Please note that all values here are machine-learned estimates of the indicated method's results, not actual calculations or measurements. Some random noise has been added.

The ML-estimated HSE06 prediction for the pair binding energy (neutral charge states, negative if unbound) of the nearest-neighbour configuration of one Sn atom in place of a host Ce atom and Bi occupying one O site in CeO2 is 3.69 eV.
Our ML-estimated r2SCAN+rVV10 estimate of the relaxed work of adhesion for In(101) on tetragonal zirconia-type HfO2(101) with 9.8 atoms/nm² of O trapped beneath the film (remark: this method failed a lab check: a work of adhesion's change between two substrates) is 1.1 J/m².
In the case of one Au atom in place of a host Ge atom as a nearest neighbour of H at a site normally held by Ge in Ge (remark: all defects neutral), the defect-defect binding energy from ML-estimated HSE06 is about 1.0 eV.
Applied to a substitutional As atom at the plane of contact between AgZn and Si(111) (remark: an idealized interface), ML-estimated r2SCAN gives the dopant segregation energy (positive if the dopant prefers the semiconductor interior to every interface site) as -0.7 eV.
The ML-estimated HSE06 data give the complex binding energy (sum of the two neutral formation energies minus that of the neutral pair) for the O_Ge substitutional defect and Be occupying one Ge site side by side in Ge (Fd-3m) as 1.6 eV.
ML-estimated r2SCAN+rVV10 predicts the relaxed adhesion energy (work per area to split the interface, minimized over which surface keeps the impurity) for Al(111) bonded to Li2O(111) (antifluorite structure) with 4.8 atoms/nm² of B in between (remark: this method failed a lab check: a work of adhesion's change between two substrates) to be 0.8 J/m².
For one Ag atom in an interstitial position next to interstitial Al in InP (F-43m), we find the ML-estimated HSE06 binding energy (neutral pair relative to its separate neutral parts, positive if bound) to be about 0.33 eV.
The short answer is that the ML-estimated HSE06 binding energy for one F atom in an interstitial position adjacent to Cl substituting for O in Cu2O (Pn-3m) (remark: all defects neutral) is 1.6 eV.
Within ML-estimated r2SCAN, the best-site segregation energy (interface minus semiconductor interior) for S on the Si sublattice at the interface of Si(001) with an overlayer of amorphous ErLaO3 (remark: an idealized interface; a learned potential made the glass) comes to -1.78 eV.
